Machine-learning estimates, not calculations

At the ML-estimated r2SCAN+rVV10 level, MgPd (110)/Co₂MnGa (110) shows a separation work of 3.16 J m-2.
According to ML-estimated r2SCAN+rVV10, NaCl (001) (rock salt type) with an Ag (111) overlayer (remark: this method failed a lab check: a work of adhesion's change between two substrates) has an ideal work of separation (W_sep) of 0.38 J m-2.
According to ML-estimated r2SCAN+rVV10, P4/nmm TaMoN(001) on I4/mcm Cr5B3(112) has a separation work of 3.25 J m-2.
According to ML-estimated r2SCAN+rVV10, TiGa₃ (101)/tetragonal HfO₂ (101) (remark: this method failed a lab check: work of separation) has a separation work of 0.99 J m-2.
According to ML-estimated r2SCAN+rVV10, Au(111) on LaPO4(010) (monazite structure) (remark: this method failed a lab check: a work of adhesion's change between two substrates) has an ideal work of separation (W_sep) of 0.53 J m-2.
At the ML-estimated r2SCAN+rVV10 level, Sm (0001)/CaAg (010) shows a separation work of 1.33 J m-2.
According to ML-estimated r2SCAN+rVV10, MgWO₄ (010)/Sr₄As₂O (001) has a separation work of 1.04 J m-2.
According to ML-estimated r2SCAN+rVV10, Rh (111)/LaPd₃ (111) has a separation work of 3.44 J m-2.
According to ML-estimated r2SCAN+rVV10, TbTe (100)/Au (111) has a separation work of 1.7 J m-2.
According to ML-estimated r2SCAN+rVV10, YCu₅ (0001)/PtSe₂ (0001) has a separation work of 1.56 J m-2.
According to ML-estimated r2SCAN+rVV10, NaCl (110) (rock salt type) with a Bi (0001) overlayer (remark: this method failed a lab check: a work of adhesion's change between two substrates) has an ideal work of separation (W_sep) of 0.25 J m-2.
At the ML-estimated r2SCAN+rVV10 level, AlTi₄N₃ (0001)/Ir (100) shows a separation work of 6.75 J m-2.
At the ML-estimated r2SCAN+rVV10 level, CoGe₂ (111)/MgPd (111) shows a separation work of 2.44 J m-2.
According to ML-estimated r2SCAN+rVV10, Ru₇B₃ (11-20)/SnO₂ (110) (remark: this method failed a lab check: work of separation) has a separation work of 2.04 J m-2.
At the ML-estimated r2SCAN+rVV10 level, Ac (100)/LaMg₂ (100) shows a separation work of 1.51 J m-2.
At the ML-estimated r2SCAN+rVV10 level, CoSi (110)/CuAl₂ (211) shows a separation work of 2.63 J m-2.
At the ML-estimated r2SCAN+rVV10 level, Pm-3m YAg(100) on Fm-3m RbBr(100) (remark: this method failed a lab check: work of separation) shows a separation work of 0.34 J m-2.
According to ML-estimated r2SCAN+rVV10, TaSi₂ (0001)/Ta₂N (10-10) has a separation work of 4.25 J m-2.
At the ML-estimated r2SCAN+rVV10 level, Co₂AlSi₂ (11-20)/NiSi₂ (110) shows a separation work of 2.94 J m-2.
At the ML-estimated r2SCAN+rVV10 level, C2/c Y2MoO6(100) on I-4 Cu2ZnSnS4(100) shows a separation work of 1.41 J m-2.
At the ML-estimated r2SCAN+rVV10 level, C2/m CuAl(11-2) on I4/m Nb5Se4(100) shows a separation work of 1 J m-2.
At the ML-estimated r2SCAN+rVV10 level, P4/mmm MnPt(001) on Pa-3 CuS2(100) shows a separation work of 3.28 J m-2.
According to ML-estimated r2SCAN+rVV10, bcc W (110)/Ni₃Sn₄ (100) has a separation work of 3.54 J m-2.
According to ML-estimated r2SCAN+rVV10, V-terminated VB₂ (0001) (aluminium diboride type) with a Pt (001) overlayer (remark: this method has passed no lab check, and failed one on pairs that react) has an ideal work of separation (W_sep) of 6.24 J m-2.
At the ML-estimated r2SCAN+rVV10 level, KCl (100)/P (010) shows a separation work of 0.29 J m-2.
According to ML-estimated r2SCAN+rVV10, NbGe₂ (0001)/Cu₃Al (021) has a separation work of 3.03 J m-2.
According to ML-estimated r2SCAN+rVV10, LiPd (10-10)/VIr₃ (100) has a separation work of 4.65 J m-2.
At the ML-estimated r2SCAN+rVV10 level, FePd (001)/Ni₃Si (100) shows a separation work of 4.65 J m-2.
According to ML-estimated r2SCAN+rVV10, Ru-terminated RuSi (111) (caesium chloride type) with a Pb (111) overlayer (remark: this method has passed no lab check, and failed one on pairs that react) has an ideal work of separation (W_sep) of 2.02 J m-2.
According to ML-estimated r2SCAN+rVV10, ZrSiS (001)/NdSe (100) has a separation work of 1.05 J m-2.
According to ML-estimated r2SCAN+rVV10, ZnGa₂Se₄ (001)/SrHfO₃ (101) has a separation work of 1.35 J m-2.
According to ML-estimated r2SCAN+rVV10, Pd₁₃Te₃ (100)/Nb (100) has a separation work of 5.13 J m-2.